- BiGa<sub>15</sub>N<sub>16</sub> [Im-3m, cubic], (110) face: ML-r2SCAN meta-GGA VBM depth below vacuum 4.6 eV
- IrBi₃Te₆ (10-1) surface [#11]: ML-r²SCAN+rVV10 VBM depth below vacuum 4.5 eV